All values below are estimates from a machine-learned model of what the named method would give, not calculations or measurements. Some random noise has been added.

Going by ML-estimated r2SCAN+rVV10, the work of separation (relaxed separated slabs minus the joined interface, per unit area, with the impurity on its preferred side) for iron(110) on hafnium carbide (001) (rock salt structure) with N at 12.0 atoms per nm² trapped beneath the film (remark: this method has passed no lab check, and failed one on pairs that react) should be 2.0 J m-2.
Applied to a film of osmium(0001) on B-terminated scandium diboride (0001) (aluminium diboride structure) with an amount of Cl equivalent to 0.67 ML at the interface (remark: this method has passed no lab check, and failed one on pairs that react), ML-estimated r2SCAN+rVV10 gives the relaxed work of adhesion as 1.0 J m-2.
With ML-estimated r²SCAN, the work of separation for the beryllium(0001)/molybdenum diboride (10-14) (rhombohedral molybdenum diboride structure) interface with O impurities at 5.7e14 cm⁻² (remark: not checked against measurements) is 1.3 J m-2.
The relaxed separation energy per unit area obtained with ML-estimated r2SCAN+rVV10 for the gallium(010)/zirconia(110) (polar orthorhombic hafnia structure) interface with 1.17 ML of B (remark: this method failed a lab check: a work of adhesion's change between two substrates) is about 1.5 J m-2.
With exchange and correlation described by ML-estimated r²SCAN, the relaxed adhesion energy (work per area to split the interface, minimized over which surface keeps the impurity) for platinum(111) on silica(001) (α-cristobalite structure) with a sheet density of 1.0e15 S atoms per cm² trapped beneath the film (remark: not checked against measurements) is 0.2 J m-2.
With exchange and correlation described by ML-estimated r2SCAN+rVV10, the film-substrate work of separation (including relaxation, with the impurity remaining on the surface where it is more stable) for a film of strontium(111) on Al-terminated Ti2AlC(0001) (211 MAX structure) with 9.6 atoms/nm² of S at the interface (remark: this method has passed no lab check, and failed one on pairs that react) is 0.9 J m-2.
ML-estimated r²SCAN relaxed work of adhesion for a film of copper(111) on Ti-terminated titanium diboride (0001) (aluminium diboride structure) with H at a dose of 5.6e14 cm^-2 at the interface (remark: not checked against measurements): about 2.89 J m-2.
Evaluating the relaxed work of separation (cost per unit area of detaching the film, with the impurity on the more favourable face) for ruthenium aluminide (110)/tantalum monoboride (111) (CrB structure) with an amount of Cr equivalent to 0.62 ML between film and substrate (remark: this method has passed no lab check, and failed one on pairs that react) with ML-estimated r2SCAN+rVV10 gives about 4.37 J m-2.
Checked the ML-estimated r2SCAN+rVV10 work of separation after relaxation for a film of copper(111) on dimolybdenum nitride (001) (anti-anatase structure) with Cl at an areal density of 7.4 nm^-2 at the interface (remark: this method has passed no lab check, and failed one on pairs that react) and got 0.7 J m-2.
Turning to the potassium(110)/titanium monosilicide (001) (FeB structure) interface after the addition of C at 7.1 atoms per nm² (remark: this method has passed no lab check, and failed one on pairs that react), the ML-estimated r2SCAN+rVV10 relaxed work of separation amounts to 1.3 J m-2.
If you need the work of separation for an overlayer of antimony(0001) on ruthenium diboride (110) (ruthenium diboride structure) with F at 3.8 atoms per nm² at the buried interface (remark: not checked against measurements), ML-estimated r²SCAN gives about 0.3 J m-2.
When the copper(111)/tungsten trioxide (010) (monoclinic tungsten trioxide structure) interface with a sheet density of 2.7e14 H atoms per cm² (remark: this method failed a lab check: a work of adhesion's change between two substrates) is treated with ML-estimated r2SCAN+rVV10, the relaxed adhesion energy (work per area to split the interface, minimized over which surface keeps the impurity) is 0.9 J m-2.
[ML-estimated r²SCAN] The work of separation (relaxed, with the impurity staying on whichever surface gives the lower energy) for an overlayer of gold(001) on V-terminated vanadium diboride (0001) (aluminium diboride structure) with a sheet density of 1.2e15 N atoms per cm² at the buried interface (remark: not checked against measurements) is about 1.1 J m-2.
At the ML-estimated r²SCAN level, the work of separation (relaxed separated slabs minus the joined interface, per unit area, with the impurity on its preferred side) for the titanium nitride (001)/titanium disilicide (111) (C49 structure) stack with a sheet density of 2.9e14 N atoms per cm² between the layers (remark: not checked against measurements) is about 1.2 J m-2.
Estimated relaxed separation energy per unit area for iridium(001) bonded to gallium oxide (100) (β-gallia structure) with 8.5 atoms/nm² of Ti in between (remark: this method failed a lab check: a work of adhesion's change between two substrates) (ML-estimated r2SCAN+rVV10): 2.7 J m-2.
Property: work of separation after relaxation; system: the iridium(001)/TiO2-terminated barium titanate (001) (cubic perovskite structure) interface after the addition of 0.22 ML of Zr (remark: not checked against measurements); ML-estimated r²SCAN value: about 2.3 J m-2.
We consider an overlayer of molybdenum(110) on V-terminated trivanadium silicide (001) (A15 structure) with C impurities at 5.7e14 cm⁻² at the buried interface (remark: this method has passed no lab check, and failed one on pairs that react), for which the ML-estimated r2SCAN+rVV10 work of adhesion (energy per area to part the interface into relaxed surfaces, leaving the impurity where the energy is lower) is 4.5 J m-2.
Turning to Ti-terminated Ti2AlN(0001) (211 MAX structure) covered first with C at 1.83 monolayer coverage and then with potassium(110) (remark: not checked against measurements), the ML-estimated r²SCAN relaxed separation energy per unit area amounts to 1.66 J m-2.
